According to ML-r2SCAN+rVV10, amorphous 59Bi2O3–41Lu2O3 (mol%) (remark: a learned potential made the glass) has a Young's modulus of elasticity of 58 GPa. At the ML-r2SCAN level, Co71P16Al13 metallic glass (remark: a learned potential made the glass; the modulus is about 15% above a fully relaxed glass's) shows a Young's modulus of elasticity of 164 GPa. According to ML-r2SCAN+rVV10, amorphous 33.6La2O3–47.3ZrO2–19.1Al2O3 (mol%) (remark: a learned potential made the glass) has a Young's modulus of elasticity of 103 GPa. At the ML-r2SCAN+rVV10 level, amorphous La47Hf29Si24 oxide (remark: a learned potential made the glass) shows a Young's modulus of elasticity of 91 GPa. At the ML-r2SCAN+rVV10 level, a-Pt62H38 (ρ = 2.329 g/cm³) (remark: a learned potential made the glass) shows a Young's modulus of elasticity of 124 GPa. At the ML-r2SCAN level, Ni74Pt9Cu17 metallic glass (remark: a learned potential made the glass; the modulus is about 15% above a fully relaxed glass's) shows a Young's modulus of elasticity of 120 GPa. According to ML-r2SCAN+rVV10, a-N31H25B28Ge16 (ρ = 2.051 g/cm³) (remark: a learned potential made the glass) has a Young's modulus of elasticity of 104 GPa. According to ML-r2SCAN+rVV10, a-Ge15Sb13Te30Se42 (remark: a learned potential made the glass) has a Young's modulus of elasticity of 17.3 GPa. According to ML-r2SCAN+rVV10, amorphous Sn81Sc19 oxide (remark: a learned potential made the glass) has a Young's modulus of elasticity of 131 GPa. According to ML-r2SCAN+rVV10, amorphous 83Bi2O3–17Sc2O3 (mol%) (remark: a learned potential made the glass) has a Young's modulus of elasticity of 47.8 GPa. At the ML-r2SCAN+rVV10 level, amorphous Nb64Ti36 oxide (remark: a learned potential made the glass) shows a Young's modulus of elasticity of 83 GPa. At the ML-r2SCAN+rVV10 level, amorphous 54.6In2O3–20.4Ga2O3–10.2Al2O3–14.8SnO2 (mol%) (remark: a learned potential made the glass) shows a Young's modulus of elasticity of 114 GPa. At the ML-r2SCAN+rVV10 level, amorphous 61Al2O3–33In2O3–6La2O3 (mol%) (remark: a learned potential made the glass) shows a Young's modulus of elasticity of 125 GPa. According to ML-r2SCAN+rVV10, amorphous Ti63Mo37 oxynitride with 26% N (remark: a learned potential made the glass) has a Young's modulus of elasticity of 129 GPa. According to ML-r2SCAN, Ni88Hf8Ca4 metallic glass (remark: a learned potential made the glass; the modulus is about 15% above a fully relaxed glass's) has a Young's modulus of elasticity of 117 GPa. According to ML-r2SCAN+rVV10, amorphous Zn57Cu29Hf14 oxide (remark: a learned potential made the glass) has a Young's modulus of elasticity of 93 GPa. According to ML-r2SCAN+rVV10, a-Si0.5Al0.35Ca0.15O0.963N0.474 (remark: a learned potential made the glass) has a Young's modulus of elasticity of 131 GPa. At the ML-r2SCAN+rVV10 level, a-Sb15Ge17Se60S8 (remark: a learned potential made the glass) shows a Young's modulus of elasticity of 15.8 GPa. According to ML-r2SCAN+rVV10, amorphous Hf51Ga49 oxide (remark: a learned potential made the glass) has a Young's modulus of elasticity of 130 GPa. At the ML-r2SCAN+rVV10 level, amorphous S93W7 oxide (remark: a learned potential made the glass) shows a Young's modulus of elasticity of 40.2 GPa. According to ML-r2SCAN+rVV10, a-Ta30S63Te7 (remark: a learned potential made the glass) has a Young's modulus of elasticity of 45.6 GPa. According to ML-r2SCAN+rVV10, amorphous 80.2Nb2O5–19.8TiO2 (mol%) (remark: a learned potential made the glass) has a Young's modulus of elasticity of 69 GPa. According to ML-r2SCAN+rVV10, amorphous 42.9SnO2–38.1WO3–19Al2O3 (mol%) (remark: a learned potential made the glass) has a Young's modulus of elasticity of 87 GPa. At the ML-r2SCAN+rVV10 level, amorphous 22.5Nb2O5–18.3B2O3–36.6SiO2–22.5SrO (mol%) (remark: a learned potential made the glass) shows a Young's modulus of elasticity of 56 GPa. According to ML-r2SCAN, amorphous Cu57Ca43 (remark: a learned potential made the glass; the modulus is about 15% above a fully relaxed glass's) has a Young's modulus of elasticity of 35.1 GPa. At the ML-r2SCAN level, amorphous Co56P30Zr14 (remark: a learned potential made the glass; the modulus is about 15% above a fully relaxed glass's) shows a Young's modulus of elasticity of 172 GPa. According to ML-r2SCAN+rVV10, amorphous Sb34Ge25Te34Se7 (remark: a learned potential made the glass) has a Young's modulus of elasticity of 27.6 GPa. According to ML-r2SCAN+rVV10, amorphous 78CaO–22Y2O3 (mol%) (remark: a learned potential made the glass) has a Young's modulus of elasticity of 81 GPa. According to ML-r2SCAN+rVV10, amorphous 52.9SnO2–41.3ZnO–5.8In2O3 (mol%) (remark: a learned potential made the glass) has a Young's modulus of elasticity of 117 GPa. At the ML-r2SCAN+rVV10 level, a-Ge49Se34Sb17 (remark: a learned potential made the glass) shows a Young's modulus of elasticity of 37.7 GPa. At the ML-r2SCAN+rVV10 level, amorphous 63.9SiO2–23.1B2O3–12.9Ga2O3 (mol%) (remark: a learned potential made the glass) shows a Young's modulus of elasticity of 49.1 GPa. At the ML-r2SCAN+rVV10 level, amorphous 65SiO2–22WO3–8ZnO–5CaO (mol%) (remark: a learned potential made the glass) shows a Young's modulus of elasticity of 49.8 GPa.